Estimated by a model fitted to DFT

Crystal; Space group; Case; Theory; Result
HfZrO4 (HZO); Pc; Zr vacancy paired with a substitutional In impurity at the Zr site (V_Zr–In_Zr), compositionally ordered alloy; surrogate hybrid DFT (HSE06); Eb (positive means attraction) for Fermi level at the host's own trapped hole's level 0.69 eV
4H-silicon carbide; -; Li interstitial paired with a substitutional Cl impurity at the C site (Li_i–Cl_C); ML-hybrid DFT (HSE06); Eb (positive means attraction) for Cl_C³⁺ + Li_i¹⁺ -> (Cl_C–Li_i)⁴⁺ -1.07 eV
InGaZnO4 (IGZO); P2/m; substitutional Y impurity at the Ga site paired with a substitutional N impurity at the O site (Y_Ga–N_O), compositionally ordered alloy; surrogate hybrid DFT (HSE06); Eb (positive means attraction) for N_O⁰ + Y_Ga⁰ -> (N_O–Y_Ga)⁰ -0.25 eV
diamond cubic silicon; -; substitutional Au dopant paired with a substitutional Ag dopant (Au_Si–Ag_Si); ML-predicted hybrid DFT (HSE06); Eb (positive means attraction) for neutral pair from neutral constituents 1.72 eV